compound & space group & system & functional & remark & result \\
\hline
ScInGeTe & C2 & temperature: 300 & ML-r²SCAN & - & average LTC at room temperature excluding isotope scattering, from r2SCAN Boltzmann transport calculations 2.16 W/(m·K) \\
amorphous SiO2/HfO2 with an oxide layer of 50% Ce and 50% Lu, at 10.9×10¹⁴ cations/cm² & - & - & ML-r²SCAN & a learned potential made the glass; this method failed a lab check; the HfO2 is largely crystalline & V$_{th}$ shift -0.368 V \\
amorphous Se$_{64}$Ge$_{24}$P$_{12}$ & - & - & ML-r²SCAN with HSE06's shift & a learned potential made the glass; this method failed a lab check & estimated Tauc band gap 1.57 eV \\
MgPd4Sn3 & I4/mmm & - & ML-r²SCAN & - & estimated VBM–CBM gap 0.00 eV \\
Y$_{4}$CuGa$_{3}$ & P4/mmm & - & ML-r²SCAN & - & estimated VBM–CBM gap 0.00 eV \\
MnTiF6 & R-3 & - & ML-r²SCAN+U & - & effective mass of electrons 24.8 m_0 \\
NiIn$_{2}$CrF$_{6}$ & I4/mmm & - & ML-r²SCAN+U & - & effective mass of electrons 0.60 m_0 \\
LiMg2CoFeS5 & P1 & temperature: 300 & ML-r²SCAN+rVV10 & - & average LTC at room temperature excluding isotope scattering, from r2SCAN Boltzmann transport calculations 8.6 W/(m·K) \\
Se$_{2}$O$_{3}$F$_{2}$ & P$\bar{1}$ & holmium-on-selenium substitution & ML-HSE & further charges may be stable; 4f levels left out & acceptor ionization energy (−1/0) 1.45 eV \\
Sr$_{2}$MgIn$_{2}$N$_{4}$ & R$\bar{3}$m & - & ML-HSE & - & formation energy -0.36 eV per atom \\
Ni$_{2}$P$_{3}$Te & Pm & - & an ML model of the bands' velocities (r²SCAN, with PBEsol's spin-orbit correction) & - & ħω_p (r²SCAN) 3.75 eV \\
Cr(110)/TiSi(001) (FeB type) interface & - & - & ML-r²SCAN+rVV10 & this method failed a lab check & W$_{sep}$ 3.57 J/m2 \\